Predictions of a model fitted to DFT for materials that may not exist.

Calculations on interstitial H in PdS (space group P42/m) with ML-HSE06 hybrid DFT (remark: further charges may be stable) yield a (+/0) level relative to the valence band maximum of 0.85 eV.